Surrogate-model predictions

Within surrogate hybrid DFT (HSE06), diffusion of interstitial Fe in garnet YAG (2+ charge state) is found to have a migration barrier of 0.77 eV.

Diffusion of interstitial W in silicon (1+ charge state) was studied in surrogate DFT (r2SCAN), where its migration barrier equals 1.76 eV.

Within ML-predicted hybrid DFT (HSE06), the C–H complex (C_i–H_i) in monoclinic hafnium oxide is found to have an E_bind (Fermi level at the host's own trapped hole's level, positive means attraction) of -0.8 eV.

Within ML-estimated hybrid DFT (HSE06), N on O's site next to P on Ga's site in β-Ga2O3 [C2/m] is found to have an E_bind (N_O (q = 0) + P_Ga (q = +2) ⇌ (N_O–P_Ga) (q = +2), positive means attraction) of 0.16 eV.

Within ML-estimated hybrid DFT (HSE06), the Ga–Zr complex (GaTi–ZrTi) in anatase titanium dioxide is found to have an E_bind (Ga_Ti (q = -1) + Zr_Ti (q = 0) ⇌ (Ga_Ti–Zr_Ti) (q = -1), positive means attraction) of -0.01 eV.

Within surrogate hybrid DFT (HSE06), the B–Se complex (BSi–SeSi) in 4H-silicon carbide (remark: shallow levels aren't counted) is found to have a (+/0) thermodynamic transition level above the valence band edge of 2.36 eV.

The Be–Na complex (BeZr–NaZr) in ordered Hf0.5Zr0.5O2 [Pc, no. 7] (modeled as an ordered alloy) was studied in surrogate hybrid DFT (HSE06), where its E_bind (Fermi level in the middle of the gap, positive means attraction) equals -0.44 eV.

Diffusion of interstitial N in fluorite-type calcium fluoride (neutral charge state) was studied in ML-estimated hybrid DFT (HSE06), where its migration barrier equals 0.65 eV.

The Li–Nb complex (LiSn–NbSn) in rutile tin dioxide [P42/mnm, no. 136] was studied in ML-hybrid DFT (HSE06), where its E_bind (Fermi level in the middle of the gap, positive means attraction) equals 1.75 eV.

The Be–vacancy complex (BeCu–VO) in cuprite cuprous oxide was studied in estimated hybrid DFT (HSE06), where its E_bind (Be_Cu (q = +1) + V_O (q = 0) ⇌ (Be_Cu–V_O) (q = +1), positive means attraction) equals 0.07 eV.

The C–F complex (CO–FO) in hafnon (hafnium silicate) was studied in estimated hybrid DFT (HSE06) (remark: shallow levels aren't counted), where its (3+/+) thermodynamic transition level above the valence band edge equals 2.42 eV.

Within ML-hybrid DFT (HSE06), vacancy-mediated Sc diffusion on the Zr sublattice in tetragonal zirconia (5- charge state) is found to have a migration barrier of 2.95 eV.

Within estimated hybrid DFT (HSE06), the C–Na complex (CMg–NaMg) in magnesium oxide is found to have an E_bind (C_Mg (q = -1) + Na_Mg (q = -1) ⇌ (C_Mg–Na_Mg) (q = -2), positive means attraction) of 0 eV.

The vacancy–Na complex (V_Ga–Na_i) in gallium nitride was studied in ML-estimated hybrid DFT (HSE06) (remark: shallow levels aren't counted), where its (+/0) thermodynamic transition level above the valence band edge equals 0.71 eV.

Within estimated hybrid DFT (HSE06), the Hf–Sn complex (HfAl–SnAl) in rhombohedral perovskite lanthanum aluminate is found to have an E_bind (Fermi level at the valence band maximum, positive means attraction) of -0.09 eV.

Lu on Ge's site next to interstitial O in diamond-cubic Ge [Fd-3m] was studied in surrogate hybrid DFT (HSE06), where its E_bind (Lu_Ge (q = +1) + O_i (q = 0) ⇌ (Lu_Ge–O_i) (q = +1), positive means attraction) equals 0.96 eV.

Within surrogate hybrid DFT (HSE06), Ge on In's site next to interstitial C in bixbyite In2O3 [Ia-3] is found to have an E_bind (Fermi level in the middle of the gap, positive means attraction) of -0.63 eV.

Ag on In's site next to Cd on In's site in zinc-blende InP [F-43m] was studied in ML-estimated hybrid DFT (HSE06), where its E_bind (neutral defects, positive means attraction) equals 0.28 eV.

Within estimated hybrid DFT (HSE06), a defect pair of S incorporated on the O sublattice and a vanadium interstitial defect in α-quartz germanium dioxide is found to have an E_bind (S_O (q = 0) + vanadium_i (q = 0) ⇌ (S_O–vanadium_i) (q = 0), positive means attraction) of 0.49 eV.

The Se–H complex (Se_P–H_i) in gallium phosphide was studied in ML-predicted hybrid DFT (HSE06), where its E_bind (neutral defects, positive means attraction) equals 2.08 eV.

Diffusion of interstitial Al in zinc telluride (3+ charge state) was studied in surrogate hybrid DFT (HSE06), where its migration barrier equals 1.08 eV.

Vacancy-mediated C diffusion on the N sublattice in β-silicon nitride (2+ charge state) was studied in surrogate hybrid DFT (HSE06), where its migration barrier equals 4.06 eV.

In on C's site next to Mg on C's site in C [Fd-3m] was studied in estimated hybrid DFT (HSE06), where its E_bind (In_C (q = 0) + Mg_C (q = +1) ⇌ (In_C–Mg_C) (q = +1), positive means attraction) equals 6.07 eV.

Vacancy-mediated Cl diffusion on the O sublattice in bixbyite scandium oxide (1+ charge state) was studied in ML-predicted DFT (r2SCAN), where its migration barrier equals 2.97 eV.

Within surrogate hybrid DFT (HSE06), Ga on O's site next to Sn on Si's site in Si2N2O [Cmc21] is found to have an E_bind (neutral defects, positive means attraction) of 1.08 eV.

The In–S complex (InB–SN) in boron nitride [F-43m, no. 216] was studied in ML-predicted hybrid DFT (HSE06), where its E_bind (neutral defects, positive means attraction) equals -0.39 eV.

Within ML-estimated DFT (r2SCAN), Ba migration by the vacancy mechanism in ZnSe [F-43m] (zinc-blende, on Zn's site, paired with a vacancy of Zn, charge -2) is found to have a migration barrier of 1.87 eV.

Within ML-estimated hybrid DFT (HSE06), the Ag–Li complex (AgGa–LiZn) in IGZO [P2/m, no. 10] (modeled as an ordered alloy) (remark: shallow levels aren't counted) is found to have a (-/2-) thermodynamic transition level above the valence band edge of 1.33 eV.

The Fe–Ni complex (Fe_Be–Ni_i) in wurtzite beryllium oxide [P63mc, no. 186] was studied in ML-hybrid DFT (HSE06) (remark: shallow levels aren't counted), where its (-/2-) thermodynamic transition level above the valence band edge equals 8.08 eV.

Vacancy-mediated Nb diffusion on the Au sublattice in gold was studied in ML-DFT (r2SCAN), where its migration barrier equals 0.88 eV.

Within ML-DFT (r2SCAN), vanadium migration by the interstitial mechanism in MoS2 [P63/mmc] (bulk 2H, charge 0) is found to have a migration barrier of 1.29 eV.

The N–Sn complex (NO–SnAl) in alpha-alumina [R-3c, no. 167] was studied in surrogate hybrid DFT (HSE06), where its E_bind (neutral defects, positive means attraction) equals 4.26 eV.